# A fitted model's guesses for possibly hypothetical materials (not first-principles results)

[ML-r2SCAN+rVV10] arsenic-sulfur glass (44 at.% As and 56 at.% S) (remark: a learned potential made the glass): formation energy relative to the pure elements = -0.06 eV atom⁻¹